A fitted model's guesses for materials that may not exist (not simulated directly).

ML-r²SCAN+U+rVV10 run on TlPbCrCl6 (P312) finished: me* = 5.3 m_e
ML-r2SCAN run on Mg2Sn3O8 (C2/m) finished: me* = 0.32 m_e
ML-r²SCAN+U+rVV10 run on Br12 Mo1 V2 (Cm, no. 8) finished: me* = 4.8 m_e
ML-r²SCAN+rVV10 run on CrRe2Ge2Se6S4 (Cm) finished: me* = 1.36 m_e
ML-r²SCAN+rVV10 run on C10H10ClCrBrO3 (P-1) finished: me* = 13.6 m_e
ML-r2SCAN run on As1 Ge2 Sb3 Zn2 (C2, no. 5) finished: me* = 0.057 m_e
ML-r²SCAN+rVV10 run on As2 Si1 Sr5 (Pnma, no. 62) finished: me* = 0.55 m_e
ML-r2SCAN run on Rb2TiHF7 (P21/m) finished: me* = 47 m_e